1. PdHg7Tl16Te16 [P1]: ML-HSE06 hybrid DFT estimated bandgap 0.7 eV
2. C19H19FeN [P21]: ML-HSE06 hybrid DFT estimated bandgap 4.2 eV
3. SnOHBr [Pbcm]: ML-HSE06 hybrid DFT estimated bandgap 3.3 eV
4. ZnAsS3 [C2/m]: ML-HSE06 hybrid DFT estimated bandgap 2.5 eV
5. Tl2Sb2O9P2 [P42/mmc]: ML-HSE06 hybrid DFT estimated bandgap 3.7 eV
6. HgZnS4Hf4N4 [I-4]: ML-HSE06 hybrid DFT estimated bandgap 2.4 eV
7. TaSnF7 [P21/m]: ML-HSE06 hybrid DFT estimated bandgap 5.5 eV
8. LuSr2BaH3 [P4/mmm]: ML-HSE06 hybrid DFT estimated bandgap 0.0 eV
9. Rh3Cu [Pm-3n]: ML-HSE06 hybrid DFT estimated bandgap 0.0 eV
10. ZrPtO4 [P2/c]: ML-HSE06 hybrid DFT estimated bandgap 2.9 eV
11. Ba3BeZr6Cl18 [R-3c]: ML-HSE06 hybrid DFT estimated bandgap 1.9 eV
12. C10H12F6O6 [P21/c]: ML-HSE06 hybrid DFT estimated bandgap 6.8 eV
13. BiPt23 [Pm-3n]: ML-HSE06 hybrid DFT estimated bandgap 0.0 eV
14. SnMgLiKSe4 [I-4]: ML-HSE06 hybrid DFT estimated bandgap 2.8 eV
15. Ga2Ba3O6 [R-3]: ML-DD-r²SCANH with spin-orbit coupling estimated bandgap 5.9 eV
16. NaLiAl6Cd2O12 [P-1]: ML-HSE06 hybrid DFT estimated bandgap 4.6 eV
17. GaNaOS [Cmc21]: an ML model of an optimally tuned hybrid estimated bandgap 5.2 eV
18. SrBr2·6H2O [P321]: ML-HSE06 hybrid DFT estimated bandgap 5.5 eV
19. Ca3Pu2HfN6 [C2/m]: ML-HSE06 hybrid DFT estimated bandgap 1.1 eV
20. Pd2CaSb2 [P21/m]: ML-HSE06 hybrid DFT estimated bandgap 0.0 eV
21. KMn2Br6 [C2/m]: ML-HSE06 hybrid DFT estimated bandgap 0.0 eV
22. RaBa3Nb2O10H2 [R-3m]: ML-HSE06 hybrid DFT estimated bandgap 4.8 eV
23. Rh2Hf [P63/mmc]: ML-HSE06 hybrid DFT estimated bandgap 0.0 eV
24. SnRb2P2 [Ibam]: ML-HSE06 hybrid DFT estimated bandgap 2.1 eV